Surrogate-model predictions for known or invented materials:

ML-r²SCAN with spin–orbit coupling run on Al₂BaTe₄ (I422) finished: r2SCAN gap with the coupling = 1.79 eV
ML-r²SCAN with spin–orbit coupling run on Cu₂Zn₃Te₅Br₃Cl₂ (Cm) finished: r2SCAN gap with the coupling = 0.52 eV
ML-r²SCAN with spin–orbit coupling run on Be₄MgO₅ (P3m1) finished: r2SCAN gap with the coupling = 6.06 eV
ML-r²SCAN with spin–orbit coupling run on C14H20Cl4N2O4La (P-1) finished: r2SCAN gap with the coupling = 3.36 eV
ML-r²SCAN with spin–orbit coupling run on Si₁₀H₁₂O₃N₂ (P1) finished: r2SCAN gap with the coupling = 3.09 eV
ML-r²SCAN with spin–orbit coupling run on SnBaSeS (Pmm2) finished: r2SCAN gap with the coupling = 0.38 eV
ML-r²SCAN with spin–orbit coupling run on Mo₂TmKO₈ (C2/c) (remark: 4f levels left out) finished: r2SCAN gap with the coupling = 3.65 eV
ML-r²SCAN with spin–orbit coupling run on RhIBr2 (C2/m) finished: r2SCAN gap with the coupling = 1.13 eV
ML-r²SCAN with spin–orbit coupling run on C₁₅H₁₅ClMo₄O₄ (P1̄) finished: r2SCAN gap with the coupling = 1.76 eV
ML-r²SCAN with spin–orbit coupling run on InAgF₄ (I4/mcm) finished: r2SCAN gap with the coupling = 1.13 eV
ML-r²SCAN with spin–orbit coupling run on BiC₃P₃H₆S₆ (P1̄) finished: r2SCAN gap with the coupling = 2.05 eV
ML-r²SCAN with spin–orbit coupling run on V₂Be₂BaO₈ (R3̄) finished: r2SCAN gap with the coupling = 3.81 eV
ML-r²SCAN with spin–orbit coupling run on TmO₂H₂Cl (P2₁/m) (remark: 4f levels left out) finished: r2SCAN gap with the coupling = 5.30 eV
ML-r²SCAN with spin–orbit coupling run on MgHfWO6 (R3) finished: r2SCAN gap with the coupling = 3.52 eV
ML-r²SCAN with spin–orbit coupling run on P₄N₄Cl₈ (P4₂/n) finished: r2SCAN gap with the coupling = 4.64 eV
ML-r²SCAN with spin–orbit coupling run on C18H14V2O2S2 (P21/c) finished: r2SCAN gap with the coupling = 1.89 eV